Neural-network predictions:

ML-HSE06 gives KInAs4 in Pnma an electronic contribution to the dielectric constant of 9.2. ML-r2SCAN predicts that O6SiSrTe in P312 has an ε∞ (r2SCAN) of 3.12.